Properties predicted by machine learning for real and hypothetical materials:

When HfTiCo2Sb2 in Pm (temperature: 300) is calculated with ML-r2SCAN+rVV10, the mean κ_lat at room temperature with no phonon–isotope scattering (r2SCAN phonon BTE) is 16.9 W m-1 K-1.
We ran ML-DFT (r2SCAN) on fersmite (CaNb2O6) (at 300 K) and found that its isotopically pure κph is 4.0 W m-1 K-1.
When PbGe3Se4 in R3m (at 300 K) is calculated with ML-r2SCAN+rVV10, the isotopically pure κph is 1.46 W m-1 K-1.
When Gd2AlRhO6 in R3 (at 300 K) is calculated with ML-DFT (r2SCAN), the isotopically pure κph is 5.3 W m-1 K-1.
When CsKCaTe2P2 in P2_1/c is calculated with ML-r2SCAN+rVV10, the mean κ_lat at room temperature with no phonon–isotope scattering (r2SCAN phonon BTE) is 0.44 W m-1 K-1.
When IrTaO4 in P-42_1m (at 300 K) is calculated with ML-DFT (r2SCAN), the isotopically pure κph is 13.8 W m-1 K-1.
We ran ML-DFT (r2SCAN) on TlGeAsO6 in P312 and found that its mean κ_lat at room temperature with no phonon–isotope scattering (r2SCAN phonon BTE) is 11.4 W m-1 K-1.
When BaHfWO6 in P312 (at 300 K) is calculated with ML-DFT (r2SCAN), the isotopically pure κph is 2.65 W m-1 K-1.